Estimates, from a fitted model

Columns: ML-estimated band gap [eV]; ML-estimated highest phonon frequency ω_max [cm⁻¹]
Li2SrSiS4, 4.34 560
LiKZrTe1.5Se1.5, 1.13 312
Ag2HgGeS4, 1.82 401
ZrGe66, 0.69 296
neodymium mercury selenide Nd2HgSe4, 1.45 215
KNb0.39O3P0.61 (R3c), 3.76 1162
RbCu2H3Se2O10, 2.93 2051
ZrPN3, 3.12 1116
SrCoTeO, 1.30 560
Ba0.94Sr0.06Gd2PdO5, 2.57 687
yttrium silver sulfide YAgS2, 2.59 298
NaNb2AsS10, 1.75 546
Hg0.3Ba0.7H2O2, 3.92 3455
tin palladium selenide SnPdSe4, 0.79 250
Na3VO4, 3.67 860
potassium cesium lanthanum sulfide K0.8Cs0.2LaS2, 3.74 251
BP0.95As0.05O4, 8.15 1237
Cu2GeS2.56Se0.44 (Cc), 1.51 398
Y4Ge3S12, 2.63 430
barium strontium zinc arsenide Ba2.7Sr0.3Zn2As4 (C2/m), 0.56 229
aluminum indium silver selenide AlInAg2Se4, 1.88 356
As3RuS9, 1.56 457
Zn0.3Hg0.7S, 1.24 337
calcium cadmium fluoride Ca0.3Cd0.7F2, 7.48 379